Surrogate-model predictions

| compound | method | remark | work of separation [J/m²] |
|---|---|---|---|
| Mo(110) in contact with MnP-structured NiSi(210) | surrogate r2SCAN+rVV10 | this method has passed no lab check, and failed one on pairs that react | 4.01 |
| Ag(111) in contact with C40-structured NbSi2(11−21) | surrogate r2SCAN+rVV10 | this method has passed no lab check, and failed one on pairs that react | 2.21 |
| film of monoclinic Pd5B2(100) on HfO2(010) [Pbca] | surrogate r2SCAN+rVV10 | this method failed a lab check: work of separation | 1.66 |
| film of β-Mo2N(100) on hexagonal V2AlC(0001) | surrogate r2SCAN+rVV10 | - | 4.99 |
| film of hexagonal Co(0001) on bcc Ta(110) | surrogate r2SCAN+rVV10 | - | 4.94 |
| film of cubic NaBr(100) on cubic Ge(110) | surrogate r2SCAN+rVV10 | - | 0.21 |
| film of hexagonal Sm(0001) on rhombohedral KPrO2(10-14) | surrogate r2SCAN+rVV10 | this method failed a lab check: work of separation | 0.7 |
| film of tetragonal Sr2ZnN2(001) on monoclinic ZrO2(111) | surrogate r2SCAN+rVV10 | - | 0.82 |
| film of cubic Ir3Ge7(110) on rhombohedral KNdS2(0001) | surrogate r2SCAN+rVV10 | this method failed a lab check: work of separation | 0.44 |
| film of fcc Rh(111) on orthorhombic Cr3C2(100) | surrogate r2SCAN+rVV10 | - | 5.31 |
| film of cubic Nb3Sn(100) on tetragonal SrTiN2(001) | surrogate r2SCAN+rVV10 | this method failed a lab check: work of separation | 1.8 |
| P63/mmc Tb(10-10) on R-3c Zr3O(10-11) | surrogate r2SCAN+rVV10 | - | 3.06 |
| film of D03 LaMg3(110) on delafossite PtCoO2(01-12) | surrogate r2SCAN+rVV10 | - | 3.11 |
| Pm-3m HfRu(110) on R-3m HgIn(01-12) | surrogate r2SCAN+rVV10 | - | 2.38 |
| Pm-3m Ti3AlN(100) on Im-3m Li(110) | surrogate r2SCAN+rVV10 | - | 1.7 |
| Pbam Ti9Se2(100) on P63/mmc Ti(0001) | surrogate r2SCAN+rVV10 | - | 3.98 |